orthorhombic Ta3C2N in Immm, orthorhombic by ML-r2SCAN → reflectance at a wavelength of 633 nm 76.1 %
cubic Y2LiNi in Fm-3m, cubic by ML-r2SCAN → reflectance at a wavelength of 633 nm 43.9 %
ScTaRh6 in P-6m2 by ML-r2SCAN → reflectance at a wavelength of 633 nm 56.9 %
orthorhombic NiGaCu6 in Pmm2, orthorhombic by ML-r2SCAN → reflectance at a wavelength of 633 nm 69.8 %
MnPd6Cu in Fm-3m by ML-r2SCAN → reflectance at a wavelength of 633 nm 65.0 %
Co2Pd6ZnSi in I4/mmm by ML-r2SCAN → reflectance at a wavelength of 633 nm 63.2 %
tetragonal Sm3Ag4Ge4 in P4/nmm, tetragonal by ML-r2SCAN → reflectance at a wavelength of 633 nm 48.0 %
tetragonal CuAuSb2 in I-42d, tetragonal by ML-r2SCAN+rVV10 → reflectance at a wavelength of 633 nm 59.8 %
Zr4Ni3 in I-43d by ML-r2SCAN → reflectance at a wavelength of 633 nm 57.2 %
tetragonal Ba2In8GaCo4Sn in P-4m2, tetragonal by ML-r2SCAN → reflectance at a wavelength of 633 nm 57.7 %
CuSc6S4 in Cmcm by ML-r2SCAN → reflectance at a wavelength of 633 nm 56.0 %
tetragonal Mn2Co2NiPtZn2 in P-4m2, tetragonal by ML-r2SCAN → reflectance at a wavelength of 633 nm 53.2 %